Calculated results with some random noise added

Task: estimate the approximate HSE06 result for Ta_Hf–Al_Hf in monoclinic HfO2 in P21/c.
Answer: transition level below conduction band (-1/-2) 0.23 eV

Task: estimate the approximate HSE06 result for Hf on Al's site next to Mg on Al's site in θ-Al2O3 in C2/m.
Answer: binding energy (positive if they attract) (between neutral defects) 5.97 eV

Q: What does approximate HSE06 give for Sc_Si–Mg_Si in 4H-SiC in P63mc?
A: The binding energy (positive if they attract) (Mg_Si(0) + Sc_Si(-1) → Mg_Si–Sc_Si(-1)) is 0.17 eV.

Task: estimate the approximate HSE06 result for Ti_In–N_O in c-In2O3 (remark: N_O–Ti_In(+5) may not be converged).
Answer: binding energy (positive if they attract) (N_O(+4) + Ti_In(+1) → N_O–Ti_In(+5)) -1.01 eV

Task: estimate the approximate HSE06 result for N_S–N_S in 2H-WS2 (remark: N_S–N_S(-2) has its parts in two layers).
Answer: binding energy (positive if they attract) (N_S(-1) + N_S(-1) → N_S–N_S(-2)) -0.15 eV

Task: estimate the approximate r2SCAN result for Ga-vacancy-assisted migration of Ga-site B in β-Ga2O3 (q = -3).
Answer: migration barrier (along [0 1 0]) 1.96 eV

Task: estimate the approximate HSE06 result for Mn on Ga's site next to a vacancy of Ga in wurtzite GaN in P63mc.
Answer: binding energy (positive if they attract) (Mn_Ga(0) + v_Ga(0) → Mn_Ga–v_Ga(0)) 1 eV

Q: What does approximate HSE06 give for V_In–P_In in zinc blende InP (remark: P_In–v_In can rearrange into a lower defect)?
A: The transition level above valence band (0/-1) is 0.19 eV.

Q: What does approximate HSE06 give for Ni_i–S_Si in diamond cubic Si?
A: The binding energy (positive if they attract) (S_Si(0) + Ni_i(0) → S_Si–Ni_i(0)) is 0.74 eV.

Q: What does approximate r2SCAN give for Mg migration by the vacancy mechanism in ZrO2 in P21/c (monoclinic, on Zr's site, paired with a vacancy of Zr, charge -6) (remark: The guest and the vacancy have formal charges of one sign, so they may repel, and be kept together only by the definition)?
A: The migration barrier (along [0 0 1]) is 2.26 eV.

Q: What does approximate HSE06 give for H_i–Si_B in hexagonal BN?
A: The binding energy (positive if they attract) (Si_B(+1) + H_i(-1) → Si_B–H_i(0)) is 2.68 eV.

Task: estimate the approximate r2SCAN result for interstitial Zn (Zn_i) diffusion in anatase TiO2 (q = +2).
Answer: migration barrier (in all three dimensions) 0.97 eV